Machine-learning estimates, not calculations

surrogate r2SCAN+rVV10 predicts that Im-3m Li(110) on Pbcn AlTaO4(010) (remark: this method failed a lab check: work of separation) has a work of separation of 1.53 J/m².

surrogate r2SCAN+rVV10 predicts that tetragonal AuI(001) grown on cubic BaSnO3(100) has a work of separation of 0.49 J/m².

surrogate r2SCAN+rVV10 gives orthorhombic Co2Si(001) grown on tetragonal Ba2Nb5O9(001) a work of separation of 1.76 J/m².

surrogate r2SCAN+rVV10 gives Pnnm InS(010) on R-3c NdAlO3(10-11) a work of separation of 0.76 J/m².

surrogate r2SCAN+rVV10 predicts that rhombohedral Bi2Te2Se(0001) grown on trigonal Ge2As2Te5(0001) has a work of separation of 0.31 J/m².

surrogate r2SCAN+rVV10 predicts that bcc Na(100) grown on cubic HfO2(111) (remark: this method failed a lab check: work of separation) has a work of separation of 0.62 J/m².

surrogate r2SCAN+rVV10 gives fcc Pt(110) grown on trigonal SiO2(10-10) (remark: this method failed a lab check: work of separation) a work of separation of 2.32 J/m².

surrogate r2SCAN+rVV10 gives R-3m AgScO2(01-12) on F-43m YNiSb(100) a work of separation of 1.52 J/m².

surrogate r2SCAN+rVV10 predicts that tetragonal Hf2Si(001) grown on cubic TiW(100) [bcc (100)] has a work of separation of 4.68 J/m².

surrogate r2SCAN+rVV10 predicts that cubic RhSi(100) grown on A-type Nd2O3(0001) (remark: this method failed a lab check: work of separation) has a work of separation of 1.26 J/m².

surrogate r2SCAN+rVV10 predicts that P63/mmc Zr3Al3C5(0001) on Fd-3m Pd13Te3(111) has a work of separation of 3.57 J/m².

surrogate r2SCAN+rVV10 predicts that fcc Ag(110) grown on scheelite-type SrZnF4(101) (remark: this method failed a lab check: work of separation) has a work of separation of 0.64 J/m².

surrogate r2SCAN+rVV10 predicts that Cu3Au-type PaIr3(110) grown on cubic TiN(100) has a work of separation of 3.22 J/m².

surrogate r2SCAN+rVV10 gives C40 TaGe2(0001) grown on cubic BaF2(110) (remark: this method failed a lab check: work of separation) a work of separation of 1 J/m².

surrogate r2SCAN+rVV10 predicts that L10 NbIr(110) grown on fcc Pt(111) has a work of separation of 5.36 J/m².

surrogate r2SCAN+rVV10 predicts that rhombohedral Ni3S2(10-11) grown on cubic BaSnO3(110) (remark: this method failed a lab check: work of separation) has a work of separation of 1.3 J/m².

surrogate r2SCAN+rVV10 predicts that monoclinic TaTe2(20-1) grown on hexagonal ZnO(0001)A (remark: this method failed a lab check: work of separation) has a work of separation of 0.71 J/m².

surrogate r2SCAN+rVV10 predicts that tetragonal NbPd3(101) grown on zinc-blende ZnTe(110) (remark: this method failed a lab check: work of separation) has a work of separation of 2.13 J/m².

surrogate r2SCAN+rVV10 predicts that hexagonal PdTe(0001) grown on cubic TbHg(110) has a work of separation of 2.4 J/m².

surrogate r2SCAN+rVV10 predicts that hexagonal Y5Ge3(0001) grown on hexagonal WN(0001) has a work of separation of 4.52 J/m².

surrogate r2SCAN+rVV10 gives tetragonal Hf2Ge(101) grown on cubic TiN(100) a work of separation of 1.72 J/m².

surrogate r2SCAN+rVV10 gives hexagonal WB2(0001) grown on cubic PdCu3(111) a work of separation of 4.37 J/m².

surrogate r2SCAN+rVV10 gives B2 TiRe(110) grown on cubic PdCu3(110) a work of separation of 4.34 J/m².

surrogate r2SCAN+rVV10 gives Im-3m Li(110) on Fm-3m NiSi2(111) a work of separation of 2.23 J/m².